Within ML-r2SCAN meta-GGA, Ga$_2$Ge$_2$TeSe (space group R3m) is found to have a shear modulus of 19.0 GPa.
Within ML-r²SCAN+U, VCo8Sn7P9O36 (space group P-1) is found to have a shear modulus of 25.5 GPa.
Within ML-r2SCAN meta-GGA, intermetallic VNb$_2$ (space group I4/mmm) is found to have a shear modulus of 30.4 GPa.
Within ML-r2SCAN meta-GGA, Tl3SiAg2Pd13 (space group P4/mmm) is found to have a shear modulus of 40.8 GPa.
Within ML-r2SCAN meta-GGA, lithium bismuth chloride (LiBiCl$_4$) (space group P2$_1$/c) is found to have a shear modulus of 9.1 GPa.
Within ML-r²SCAN+U, titanium palladium oxide (TiPdO$_4$) (space group P2/c) is found to have a shear modulus of 90 GPa.
Within ML-r2SCAN meta-GGA, CuAuF6 (space group R-3) is found to have a shear modulus of 25.2 GPa.
cesium actinium cadmium oxide (CsAc$_3$CdO$_6$) (space group P1) was studied in ML-r2SCAN meta-GGA, where its shear modulus equals 29.3 GPa.
Zr$_4$GaC$_2$Sb (space group P$\bar{6}$m2) was studied in ML-r2SCAN meta-GGA, where its shear modulus equals 82 GPa.
Within ML-DFT (PBEsol), hafnium copper germanide (HfCu$_{15}$Ge$_3$) (space group R32) is found to have a shear modulus of 52 GPa.
Within ML-r²SCAN+rVV10, barium titanium phosphide (BaTiP$_2$) (space group R$\bar{3}$m) is found to have a shear modulus of 42.9 GPa.
Within ML-r²SCAN+rVV10, ScSiBi$_4$ (space group P4/m) is found to have a shear modulus of 14.3 GPa.